These calculated values have been blurred a little, so none is exact

Formula & Symmetry & System & Functional & Remark & Result \\
\hline
α-quartz SiO2 & - & nearest-neighbour pair of Zr substituting for Si and a single F atom replacing O & approximate HSE06 & - & reaction energy gain for F_O(-1) + Zr_Si(0) → F_O–Zr_Si(-1) 0.84 eV \\
polar orthorhombic HfO2 & - & La in place of one Hf atom paired with a H atom at an interstitial site & approximate HSE06 & the host may rearrange around La_Hf–H_i(+2); the host may rearrange around La_Hf(+2) & pair binding energy for a Fermi level at the host's own trapped hole's level -0.28 eV \\
wurtzite GaN & - & 1NN complex of Mn at a site normally held by Ga with C occupying one Ga site & approximate HSE06 & - & fixed-charge binding energy for C_Ga(+1) + Mn_Ga(-1) → C_Ga–Mn_Ga(0) 0.55 eV \\
bulk hexagonal BN & - & Al_B-C_B pair & approximate HSE06 & - & complex binding energy for total charge 0 0.27 eV \\
bixbyite In2O3 & - & first-neighbour pair formed by the Mg_In substitutional defect and a vacancy left by a missing In atom & approximate HSE06 & - & neutral-state association energy 1.12 eV \\
β-Ga2O3 & - & single Ga interstitial and one C atom in place of a host O atom side by side & approximate HSE06 & C_O–Ga_i(+7) may not be converged & complex binding energy, C_O(+4) + Ga_i(+3) → C_O–Ga_i(+7) -2.64 eV \\
monoclinic ZrO2 & - & F_O-Ge_Zr complex & approximate HSE06 & - & pair binding energy (F_O(+1) + Ge_Zr(-2) → F_O–Ge_Zr(-1)) 0.5 eV \\
4H-SiC & P63mc & one B atom in place of a host C atom paired with the V_C defect at nearest-neighbour distance & approximate HSE06 & - & binding energy when E_F lies at the conduction band's bottom -0.23 eV \\
cubic GaP & - & Te_P substitutional defect immediately neighbouring substitutional Te on the P site & approximate HSE06 & the host may rearrange around Te_P–Te_P(0) & equilibrium binding energy at the conduction band's bottom 0.23 eV \\
CaF2 & Fm-3m & nearest-neighbour pair of one O atom in place of a host F atom and a single Ca vacancy & approximate HSE06 & O_F–v_Ca can rearrange into a lower defect; the host may rearrange around O_F(+2); the host may rearrange around v_Ca(+1); a lower state of v_Ca(+1) may be missing & binding energy (positive if they attract) (Fermi level at the host's own trapped hole's level) 2.23 eV \\
silicon & - & Se_Si substitutional defect adjacent to a single Si vacancy & approximate HSE06 & - & energy released by the reaction Se_Si(+1) + v_Si(0) → Se_Si–v_Si(+1) 1.75 eV \\
InGaZnO4 & P2/m & Sn_Ga-W_In complex, an ordered alloy & approximate HSE06 & Sn_Ga–W_In(+4) can rearrange into a lower defect; Sn_Ga–W_In(+4) may not be converged; W_In(+3) may not be converged & binding energy (Fermi level at mid-gap) -0.54 eV \\